# Surrogate-model predictions for real and hypothetical materials

According to an ML model of a dielectric-dependent hybrid with spin–orbit coupling, β-(AlxGa1−x)2O3 (x = 0.625)/β-(AlxGa1−x)2O3 (x = 0.375) on a (−201) β-Al1.5In0.25Ga0.25O3 substrate (remark: this method failed a lab check) has a conduction band offset Ec(β-Al0.75Ga1.25O3) − Ec(β-Al1.25Ga0.75O3) of -0.46 eV.

According to ML-DFT-r2SCAN, Y4Sc3NbN7 [P2] has a K0 of 182 GPa.

At the ML-DFT-r2SCAN level, TaPd2 on AlP(001) shows an interfacial energy σ of 0.77 J/m^2.

According to ML-DD-RSH-CAM, a barium substitutional on zinc in ZnSiP2 [I-42d] (remark: further charges may be stable) has an acceptor ionization energy (-/0) of 2.21 eV.

At the ML-DFT-r2SCAN level, the (001) facet of Sr2YbAl7Rh [I4/mmm] shows a work function of 2.37 eV.

At the ML-DFT-HSE06 level, Al(CO3)F [P-6] shows an estimated band gap of 7.52 eV.

According to ML-r²SCAN+rVV10, La4RuTe3 [P2/c] has a ΔEf of -1.42 eV/atom.

At the ML-DFT-r2SCAN level, a neutral oxygen vacancy in YHf2O4 [Cmcm] (under oxygen-rich conditions) shows a ΔEf of 6.13 eV.

At the ML-DFT-HSE06 level, Be2MnF6 [P-3m1] shows an optical permittivity ε_opt of 1.93.

According to ML-DFT-r2SCAN, the interface between MoP and InGaAs2(110) has an interfacial energy σ of 1.35 J/m^2.

According to ML-evGW0, Li2SrSnTe4 [I-42m] has an estimated band gap of 1.68 eV.

According to ML-r²SCAN+rVV10, amorphous La39Zr38Nb19Hf4 oxide (remark: a learned potential made the glass) has an energy of formation ΔEf of -3.58 eV/atom.

At the ML-r²SCAN+rVV10 level, a neutral sulfur vacancy in OTiS3 [R-3] (under sulfur-rich conditions) shows a ΔEf of 0.40 eV.

At the ML-rev-vdW-DF2 level, AuSbSe [P3m1] shows an estimated band gap of 0.00 eV.

At the ML-r²SCAN+rVV10 with HSE06 band edges level, Cd(0001) bonded to baddeleyite-type ZrO2(001) shows an n-type Schottky barrier of 0.91 eV.

At the ML-r²SCAN+rVV10 level, Y2Hf2Mn5Sb6 [I4/mmm] shows a shear elastic modulus of 39.7 GPa.

According to ML-DFT-r2SCAN, Fe2Ag6Zn3Si2 [P-43m] has a K0 of 110 GPa.

At the ML-r²SCAN+rVV10 with HSE06 band edges level, antisite sulfur on the cadmium sublattice in Mg3ZnCd3HgSe4S4 [I-42m] (growth conditions giving the lowest defect formation energy) (remark: further charges may be stable) shows a midgap formation energy of 2.15 eV.

According to ML-r²SCAN+U, SrCuNdO6 [P312] has an effective mass of electrons of 5.2 mₑ.

According to ML-r²SCAN and r²SCAN+rVV10, Zn2SiS4 [C2] has a static k value of 8.2.

At the ML-r²SCAN+rVV10 level, monolayer antimonene in contact with Pb(110) shows an unrelaxed work of separation W_sep of 0.45 J/m^2.

At the ML-r²SCAN+rVV10 with HSE06 band edges level, an antimony vacancy in SrLa3SbSe4 [Pnma] (growth conditions giving the lowest defect formation energy) (remark: further charges may be stable) shows a midgap formation energy of 0.46 eV.

According to ML-DFT-r2SCAN, glassy Y–Si–Al–O (19 at.% Y, 10.2 at.% Si, 8.7 at.% Al and 62 at.% O) (remark: a learned potential made the glass) has a per-atom formation energy of -3.43 eV/atom.

At the ML-r²SCAN+rVV10 level, H20C17SBr3O4 [P-1] shows a mh of 8.5 mₑ.

According to ML-DFT-HSE06, K2GeN2 [C2/m] has an estimated band gap of 2.85 eV.

At the ML-DFT-r2SCAN level, amorphous Ag41Mg32In27 oxide (remark: a learned potential made the glass) shows a static dielectric constant ε0 of 14.0.

According to ML-r²SCAN with HSE06 band edges, TaB on Ga2AsSb(001) (remark: this method failed a lab check) has an n-type Schottky barrier of 0.19 eV.

According to ML-HSE06 on a learned potential's paths, interstitial chlorine (Cl(i)) diffusion in Nd3Si2O8Cl [C2/c] (ion charge: -1, path: the easiest) has a diffusion barrier of 0.15 eV.

At the ML-r²SCAN+rVV10 level, Sn(110) on a Lu2O3(100) substrate (remark: this method failed a lab check) shows an ideal work of separation (W_sep) of 1.26 J/m^2.

According to an ML model of the study of adsorption in HSE06+D4 (starting from r²SCAN's structures), the (11-20) facet of ScCuSn [P6_3mc] has a H* adsorption energy ΔE_ads (hybrid DFT, HSE06+D4) of -0.99 eV.

At the ML-HSE06 with spin–orbit coupling level, AlSb/GaAs0.125Sb0.875 on InAs0.9375Sb0.0625(001) (remark: this method failed a lab check) shows a conduction band offset Ec(GaAs0.125Sb0.875) − Ec(AlSb) of -0.62 eV.

At the ML-DFT-r2SCAN level, the interface between ZrGe2 and AlN(000-1) shows an interfacial energy σ of 1.79 J/m^2.